At the ML-DFT-r2SCAN level, a Ta3Ni electrode on a-HfO2 (remark: a learned potential made the glass) shows an unrelaxed work of separation of 3.27 J/m².
According to ML-DFT-r2SCAN, LiSbSe2 (I-42d) has a mean linear CTE at room temperature of 16.7 ppm/K.
At the ML-r2SCAN+rVV10 level, the Re(10-10)/single-layer GeSe contact shows an unrelaxed work of separation W_sep of 3.87 J/m².
According to ML-r2SCAN+rVV10, the (10-10) surface of ZrAl (P63/mmc) has a surface energy σ of 1.92 J/m².
According to ML-r2SCAN0, trigonal BaH2 (barium hydride) (P3121) has an ε_s of 9.3.
According to ML-DD-r2SCANH with spin-orbit coupling, monoclinic PbLa2Br8 (C2/m) has a predicted band gap of 4.51 eV.
At the ML-r2SCAN+rVV10 level, a tetragonal Na2FeGeS4(121) slab (I-4) shows a surface energy σ of 0.55 J/m².
According to ML-DFT-r2SCAN, orthorhombic NbMoGe (Pnma) has a rigidity modulus of 88 GPa.
At the ML-DFT-r2SCAN level, monoclinic LiHfO(AsO4) (C2/c) shows an average electron effective mass of 0.57 mₑ.
At the ML-DFT-r2SCAN level, an orthorhombic La2SnS(010) slab (Cmcm) shows a surface energy σ of 0.56 J/m².
According to ML-DFT-r2SCAN, Sr2ZnO2BrCl (I4mm) has an average electron effective mass of 0.39 mₑ.
According to ML-r2SCAN+U and HSE06, monoclinic InMoO4 (P21/c) has an electronic contribution to the dielectric constant of 5.80.